At the ML-r2SCAN+rVV10 level, Rb₅TbO₄ (space group #59) shows a B0 of 30.6 GPa.

According to ML-r2SCAN meta-GGA, a Lu₂CuO₄(001) slab (space group #130) (from the bulk band edges) has a valence band maximum below the vacuum level of 6.10 eV.

At the ML-r2SCAN with HSE06 band edges level, the ZnO (10-10)/Ni₂Ga₃ interface (remark: this method failed a lab check) shows a Schottky barrier Φn of 0.02 eV.

According to ML-r2SCAN meta-GGA, a Ca₃Tl₂Ge₃(001) slab (space group #62) has a surface energy per unit area of 0.62 J m⁻².

According to ML-r2SCAN meta-GGA, the (10-12) surface of ScTaN4 (space group P6/mmm) has a surface energy per unit area of 0.82 J m⁻².

At the ML-r2SCAN meta-GGA level, a neutral nickel vacancy defect in AcNiIrGa₂ (space group #129) (Ni-rich growth conditions) shows a formation enthalpy of 0.86 eV.

According to ML-r2SCAN meta-GGA, BaSc₂BiSbO₅F₄ (space group #84) has an estimated band-gap energy of 3.29 eV.

According to ML-r2SCANh, K₂AgSc₃Te₆ (space group #15) has a formation energy from the elements of -1.34 eV/atom.